{"compound": "Ti2CuSb3", "space_group": "P-4m2", "method": "ML-r²SCAN", "B_0 [GPa]": 100}